{"formula": "Na₃Y₃HfSe₈", "sg": "R-3m, rhombohedral", "xc": "ML-r²SCAN + spin-orbit coupling", "r²SCAN bandgap including SOC [eV]": 1.71}
{"formula": "CuLu₅Te₈", "sg": "F-43m, cubic", "xc": "ML-r²SCAN+rVV10", "phonon free energy at 50 K [meV/atom]": 17.3}
{"formula": "YScTaRuPt₂", "sg": "Pmmn, orthorhombic", "xc": "ML-DFT-r2SCAN", "DOS at the Fermi level [per eV per atom]": 0.590}
{"formula": "Pu3Ga2Se3Br3Cl4", "sg": "P3m1", "xc": "ML-r²SCAN+rVV10 shifted to the HSE06 gap", "η_max of an ideal 0.5 μm thick solar cell (direct transitions only) [%]": 13.4}
{"formula": "Hf₃Te₃IrS₃", "sg": "I4/mmm, tetragonal", "xc": "ML-DFT-r2SCAN", "luminous transmittance of a 10 nm thick film [%]": 43.5}
{"formula": "SrAuF₄", "sg": "I4/mcm, tetragonal", "xc": "ML-DFT-r2SCAN", "average sound velocity [km s⁻¹]": 2.18}
{"formula": "Zr2IrNi", "sg": "P4/mmm", "xc": "ML-DFT-r2SCAN", "dip reflectance [%]": 39.3}
{"formula": "tetragonal MnIr(112)/antifluorite Rh₂P(110) interface", "xc": "ML-r²SCAN+rVV10", "ΔΦ (MnIr relative to Rh₂P) [eV]": -0.55}
{"formula": "Os₆IrMg₅", "sg": "Cmmm, orthorhombic", "xc": "ML-DFT-r2SCAN", "absorptive part of the interband relative permittivity at 5 eV": 7.97}
{"formula": "Cd₂Ga₄TeSO₆", "sg": "P1, triclinic", "xc": "ML-r²SCAN + spin-orbit coupling", "r²SCAN bandgap including SOC [eV]": 1.93}
{"formula": "TiSi on N-terminated diamond(110)", "xc": "ML-r²SCAN with HSE06 band edges", "remark": "this method failed a lab check", "Schottky barrier to the valence band [eV]": 2.63}
{"formula": "Hf₄Sc₅N₉", "sg": "C2/m, monoclinic", "xc": "ML-DFT-r2SCAN", "S-wave velocity VS [km s⁻¹]": 4.66}
{"formula": "Os(0001) on S-ended Ti2SC(0001) (211 MAX structure)", "xc": "ML-r²SCAN+rVV10", "remark": "this method failed a lab check", "work of adhesion (lesser of the work of separation and twice the metal surface energy) [J/m2]": 2.38}
{"formula": "Y₄ZnSiGe₆", "sg": "Cm, monoclinic", "xc": "ML-DFT-r2SCAN", "longitudinal elastic wave velocity (vl) [km s⁻¹]": 4.80}
{"formula": "InAl₇As₈", "sg": "F-43m, cubic", "xc": "ML-DFT-r2SCAN", "tensile modulus [GPa]": 108}
{"formula": "LaYV₂Si₄", "sg": "Pm, monoclinic", "xc": "ML-DFT-r2SCAN", "max. atomic-sphere spin moment ms [Bohr magnetons]": 1.45}
{"formula": "Cd(OH)Br", "sg": "P63mc", "xc": "ML-r²SCAN+rVV10 and r²SCAN", "max. longitudinal piezo voltage constant g [mV m/N]": 247}
{"formula": "P-3m1 Ti2O(01-11) on P42/nmc HfO2(001)", "xc": "ML-r²SCAN+rVV10 with HSE06 band edges", "remark": "this method failed a lab check", "Schottky barrier to the valence band [eV]": 4.89}
{"formula": "Rb₂MoO₃(SO₃)", "sg": "Pnma, orthorhombic", "xc": "ML-DFT-r2SCAN", "phonon free energy at 298 K [meV/atom]": 26}
{"formula": "Li₃Mn₂In₅Ni₃Pt₂", "sg": "P-3m1, trigonal", "xc": "ML-DFT-r2SCAN", "absorptive part of the interband relative permittivity at 1 eV": 25.6}
{"formula": "C₁₃H₂₂SSi₂", "sg": "P-1, triclinic", "xc": "ML-r²SCAN+rVV10 shifted to the HSE06 gap", "α_dir(589 nm) [per μm]": 0.0}
{"formula": "Ge₈H₁₂Br₂O₄", "sg": "P2₁/c, monoclinic", "xc": "ML-r²SCAN + spin-orbit coupling", "coefficient α of the linear-in-k spin splitting in the conduction band [eV Å]": 0.0000}
{"formula": "Ni₄Nb₂O₉", "sg": "P-3c1, trigonal", "xc": "ML-DFT-HSE06", "real part of the refractive index": 2.20}
{"formula": "Sr₆Ge₂Si", "sg": "P-62m, hexagonal", "xc": "ML-DFT-r2SCAN", "real part of the dielectric constant at a wavelength of 633 nm": 8.6}
{"formula": "Ag₃PbF₇", "sg": "Cm, monoclinic", "xc": "ML-r²SCAN + spin-orbit coupling", "spin-splitting energy ΔE (CB) [meV]": 0.0}
{"formula": "C₈H₁₄MnN₄O₆", "sg": "I-4m2, tetragonal", "xc": "ML-r²SCAN+rVV10 shifted to the HSE06 gap", "η_max of an ideal 0.5 μm thick solar cell (direct transitions only) [%]": 0.1}
{"formula": "Sc2MgGaIr4", "sg": "R-3m", "xc": "ML-DFT-r2SCAN", "absorption cross section per unit volume of a small sphere in water from 700 to 1350 nm [μm²/μm³]": 5.39}
{"formula": "Ra₂CdH₂S₂", "sg": "I4/mmm, tetragonal", "xc": "ML-DFT-HSE06", "mean atomic volume [A^3/atom]": 24.6}
{"formula": "Y₇Mg₆InI₄O₁₆", "sg": "P-1, triclinic", "xc": "ML-r²SCAN+U+rVV10", "mean atomic volume [A^3/atom]": 16.0}
{"formula": "neodymium oxyfluoride", "sg": "P4/nmm, tetragonal", "xc": "ML-DFT-r2SCAN", "stiffness coefficient c66 [GPa]": 70.5}
{"formula": "NaMg₂Al₂PTe₄", "sg": "P2₁, monoclinic", "xc": "ML-r²SCAN + spin-orbit coupling", "spin-splitting energy ΔE (CB) [meV]": 0.1}
{"formula": "Ba2NiWO6", "sg": "I4/m", "case": "(001) surface", "xc": "ML-r²SCAN+U", "predicted electronic band gap of the surface [eV]": 2.90}